Q: What does ML-r²SCAN+rVV10 give for HoTl(100) [Pm-3m] on top of lead selenide (110) [Fm-3m]?
A: The minimum interfacial distance is 2.7 Å.

Task: estimate the ML-r²SCAN+rVV10 result for KYS2(10-14) [R-3m] on top of cadmium diphosphide (100) [Pna21].
Answer: minimum interfacial distance 2.7 Å

Task: estimate the ML-r²SCAN+rVV10 result for Pnma CaMnO3(001) on R-3c LaAlO3(10-14).
Answer: minimum interfacial distance 1.9 Å

Task: estimate the ML-r²SCAN+rVV10 result for Ir3Si(110) [I4/mcm] on top of YGe3(010) [Cmcm].
Answer: minimum interfacial distance 2.5 Å

Task: estimate the ML-r²SCAN+rVV10 result for R-3c LaAlO3(10-14) on F-43m CdS(110).
Answer: minimum interfacial distance 2.2 Å

Q: What does ML-r²SCAN+rVV10 give for C2/m CuAl(10-1) on I-42m Cu2ZnSiTe4(110)?
A: The minimum interfacial distance is 2.4 Å.

Task: estimate the ML-r²SCAN+rVV10 result for HgIn(10-14) [R-3m] on top of sodium telluride (111) [Fm-3m].
Answer: minimum interfacial distance 3.0 Å

Q: What does ML-r²SCAN+rVV10 give for zirconium nitride (100) [Fm-3m] on top of RbErO2(0001) [R-3m]?
A: The minimum interfacial distance is 3.5 Å.

Task: estimate the ML-r²SCAN+rVV10 result for R3m BaTiO3(11-20) on Pnma FeB(210), fit 2.
Answer: minimum interfacial distance 1.6 Å

Q: What does ML-r²SCAN+rVV10 give for Mo5Ge3(110) [I4/mcm] on top of indium monoselenide (0001) [R3m]?
A: The minimum interfacial distance is 2.6 Å.

Task: estimate the ML-r²SCAN+rVV10 result for Im-3m Cr(100) on Im-3m Mo(111).
Answer: minimum interfacial distance 2.5 Å

Task: estimate the ML-r²SCAN+rVV10 result for Pm-3m ScAl3(110) on Cmcm NbB(010), fit 2.
Answer: minimum interfacial distance 2.5 Å

Q: What does ML-r²SCAN+rVV10 give for NbRu(111) [P4/mmm] on top of aluminum phosphide (110) [F-43m]?
A: The minimum interfacial distance is 2.4 Å.

Q: What does ML-r²SCAN+rVV10 give for titanium disulfide (0001) [P-3m1] on top of Ag2GeS3(010) [Cmc21]?
A: The minimum interfacial distance is 2.7 Å.

Q: What does ML-r²SCAN+rVV10 give for YPt3(110) [Pm-3m] on top of niobium diboride (0001) [P6/mmm]?
A: The minimum interfacial distance is 2.5 Å.

Q: What does ML-r²SCAN+rVV10 give for cadmium metaarsenate (10-10) [P-31m] on top of magnesium antimonate (001) [P42/mnm]?
A: The minimum interfacial distance is 1.9 Å.